Surrogate-model predictions

We ran surrogate hybrid DFT (HSE06) on the oxygen–nitrogen complex (Oᵢ–Nᵢ) in GaN (gallium nitride) and found that its association energy (> 0 is attractive) for (Nᵢ–Oᵢ)•• from Nᵢ• + Oᵢ• is 1.42 eV.

We ran ML-estimated hybrid DFT (HSE06) on the nitrogen–tellurium complex (Nᵢ–Te_O) in beta-gallium oxide (space group C2/m) and found that its association energy (> 0 is attractive) for (Te_O–Nᵢ)′ from Te_O× + Nᵢ′ is 0.15 eV.

When interstitial F next to interstitial Mn in monoclinic HfO2 (space group P21/c) is calculated with estimated hybrid DFT (HSE06), the association energy (> 0 is attractive) for (Fᵢ–Mnᵢ)•••• from Fᵢ× + Mnᵢ•••• is 0.79 eV.

We ran ML-estimated hybrid DFT (HSE06) on the selenium–phosphorus complex (Se_O–P_O) in c-indium oxide and found that its association energy (> 0 is attractive) for neutral pair from neutral constituents is 0.51 eV.

We ran ML-predicted hybrid DFT (HSE06) on the fluorine–palladium complex (Fᵢ–Pd_C) in 4H-silicon carbide (space group P6₃mc) and found that its association energy (> 0 is attractive) for (Pd_C–Fᵢ)× from Pd_C• + Fᵢ′ is 1.45 eV.

We ran ML-predicted hybrid DFT (HSE06) on the chlorine–phosphorus complex (Clᵢ–P_C) in cubic diamond (carbon) and found that its association energy (> 0 is attractive) for Fermi level in the middle of the gap is -0.21 eV.

We ran ML-predicted hybrid DFT (HSE06) on the magnesium–beryllium complex (Mg_B–Be_B) in cubic boron arsenide (space group F4̄3m) and found that its association energy (> 0 is attractive) for (Be_B–Mg_B)′ from Be_B′ + Mg_B′ + h⁺ is 0.01 eV.

We ran ML-hybrid DFT (HSE06) on the indium–beryllium complex (In_Al–Be_Al) in theta-alumina and found that its association energy (> 0 is attractive) for (Be_Al–In_Al)′ from Be_Al′ + In_Al× is 0.11 eV.

When the chlorine–indium complex (Clᵢ–In_Si) in Si (silicon) is calculated with surrogate hybrid DFT (HSE06), the association energy (> 0 is attractive) for Fermi level in the middle of the gap is 0.73 eV.

When the carbon–scandium complex (Cᵢ–Sc_Mg) in MgO (magnesium oxide) is calculated with ML-estimated hybrid DFT (HSE06), the association energy (> 0 is attractive) for (Sc_Mg–Cᵢ)••••• from Sc_Mg• + Cᵢ•••• is -2.07 eV.

We ran ML-estimated hybrid DFT (HSE06) on C on O's site next to interstitial Ni in rutile TiO2 (space group P42/mnm) and found that its association energy (> 0 is attractive) for (C_O–Niᵢ)× from C_O′ + Niᵢ• is 0.72 eV.

When the lithium–lithium complex (Liᵢ–Li_Si) in quartz (silica) (space group P3₂21) is calculated with surrogate hybrid DFT (HSE06), the association energy (> 0 is attractive) for (Li_Si–Liᵢ)× from Li_Si′ + Liᵢ• is 2.42 eV.

When the manganese–tungsten complex (Mnᵢ–W_B) in cubic boron nitride is calculated with ML-predicted hybrid DFT (HSE06), the association energy (> 0 is attractive) for (W_B–Mnᵢ)• from W_B• + Mnᵢ× is 1.76 eV.

When the lithium–silver complex (Liᵢ–Ag_Ge) in Ge (germanium) is calculated with surrogate hybrid DFT (HSE06), the association energy (> 0 is attractive) for (Ag_Ge–Liᵢ)′ from Ag_Ge′′ + Liᵢ• is 0.81 eV.

When the yttrium–carbon complex (Y_Si–C_Si) in zincblende Si₀.₅Ge₀.₅ (space group F4̄3m) (long-range-ordered alloy) is calculated with estimated hybrid DFT (HSE06), the association energy (> 0 is attractive) for Fermi level at the conduction band minimum is 0.42 eV.

We ran ML-estimated hybrid DFT (HSE06) on the strontium–hafnium complex (Sr_W–Hf_W) in 2H-tungsten diselenide and found that its association energy (> 0 is attractive) for neutral pair from neutral constituents is 1.09 eV.

We ran ML-hybrid DFT (HSE06) on the manganese–lanthanum complex (Mnᵢ–La_Ge) in rutile germanium dioxide (space group P4₂/mnm) and found that its association energy (> 0 is attractive) for (La_Ge–Mnᵢ)× from La_Ge′ + Mnᵢ• is 0.82 eV.

We ran estimated hybrid DFT (HSE06) on Ca on Sc's site next to Ca on Sc's site in cubic Sc2O3 (space group Ia-3) and found that its association energy (> 0 is attractive) for Fermi level at the conduction band minimum is -0.23 eV.

We ran ML-estimated hybrid DFT (HSE06) on the fluorine–manganese complex (Fᵢ–Mn_Ga) in GaP (gallium phosphide) and found that its association energy (> 0 is attractive) for Fermi level at the valence band maximum is 0.57 eV.

When the tantalum–gallium complex (Ta_Al–Ga_Al) in AlAs (aluminum arsenide) is calculated with ML-estimated hybrid DFT (HSE06), the association energy (> 0 is attractive) for (Ga_Al–Ta_Al)• from Ga_Al× + Ta_Al• is 0.05 eV.

When the fluorine–nitrogen complex (Fᵢ–N_O) in alpha-tin monoxide is calculated with ML-estimated hybrid DFT (HSE06), the association energy (> 0 is attractive) for Fermi level in the middle of the gap is 0.47 eV.

When the oxygen–yttrium complex (Oᵢ–Y_Zn) in ZnTe (zinc telluride) is calculated with ML-hybrid DFT (HSE06), the association energy (> 0 is attractive) for (Y_Zn–Oᵢ)• from Y_Zn• + Oᵢ× is 0.36 eV.

We ran ML-estimated hybrid DFT (HSE06) on the tin–germanium complex (Sn_Si–Ge_Si) in beta-silicon nitride and found that its association energy (> 0 is attractive) for (Ge_Si–Sn_Si)× from Ge_Si× + Sn_Si× is -0.09 eV.

We ran ML-estimated hybrid DFT (HSE06) on the silicon–scandium complex (Si_Ga–Sc_Zn) in monoclinic InGaZnO₄ (IGZO) (space group P2/m) (long-range-ordered alloy) and found that its association energy (> 0 is attractive) for (Sc_Zn–Si_Ga)•• from Sc_Zn• + Si_Ga• is -0.19 eV.

When the hydrogen–sulfur complex (Hᵢ–S_O) in monoclinic zirconia is calculated with ML-predicted hybrid DFT (HSE06), the association energy (> 0 is attractive) for neutral pair from neutral constituents is 0.34 eV.

When the lithium–vacancy complex (Liᵢ–V_P) in InP (indium phosphide) is calculated with surrogate hybrid DFT (HSE06), the association energy (> 0 is attractive) for (V_P–Liᵢ)× from V_P′ + Liᵢ• is 0.66 eV.

We ran ML-hybrid DFT (HSE06) on the nitrogen–carbon complex (Nᵢ–C_N) in AlN (aluminum nitride) and found that its association energy (> 0 is attractive) for (C_N–Nᵢ)× from C_N′ + Nᵢ• is 2.21 eV.

When the oxygen–oxygen complex (O_As–O_As) in GaAs (gallium arsenide) is calculated with ML-predicted hybrid DFT (HSE06), the association energy (> 0 is attractive) for (O_As–O_As)× from O_As′ + O_As• is 1.15 eV.

We ran ML-hybrid DFT (HSE06) on the carbon–strontium complex (Cᵢ–Sr_Hf) in monoclinic ordered Hf₀.₅Zr₀.₅O₂ (space group Pc) (long-range-ordered alloy) and found that its association energy (> 0 is attractive) for (Sr_Hf–Cᵢ)′′ from Sr_Hf′′ + Cᵢ× is 0.59 eV.

When La on Zn's site next to interstitial Na in zinc-blende ZnS (space group F-43m) is calculated with estimated hybrid DFT (HSE06), the association energy (> 0 is attractive) for (La_Zn–Naᵢ)•• from La_Zn• + Naᵢ• is -0.29 eV.

When the vacancy–manganese complex (V_O–Mn_Cu) in cuprite (cuprous oxide) is calculated with ML-predicted hybrid DFT (HSE06), the association energy (> 0 is attractive) for (Mn_Cu–V_O)•• from Mn_Cu•• + V_O× is 0.12 eV.

We ran ML-predicted hybrid DFT (HSE06) on the vacancy–vacancy complex (V_O–V_O) in ceria (CeO₂) (space group Fm3̄m) and found that its association energy (> 0 is attractive) for (V_O–V_O)•• from V_O• + V_O• is 0.19 eV.